Neural-network predictions (not first-principles results)

| Crystal | Method | Remark | ΦBn [eV] |
|---|---|---|---|
| 4H SiC(101̄0) contacted by Ti₃Al(0001) (P6₃/mmc) | ML-r²SCAN+rVV10 with HSE06 band edges | this method failed a lab check | 1.42 |
| I4/mmm TiAl3(101) on F-43m AlP(100) | ML-r²SCAN+rVV10 with HSE06 band edges | this method failed a lab check | 0.86 |
| YPO₄(110) (I4₁/amd) contacted by CoGa(110) (Pm3̄m) | ML-r²SCAN+rVV10 with HSE06 band edges | this method failed a lab check | 3.32 |
| HfMo₂O₈(201̄) (C2/c) contacted by Pb(111) (Fm3̄m) | ML-r²SCAN+rVV10 with HSE06 band edges | this method failed a lab check | 0.39 |